Machine-learning estimates, not calculations

- Ba2ZrO4(001) on cubic GeTe(100): estimated r2SCAN+rVV10 separation work 0.87 J/m2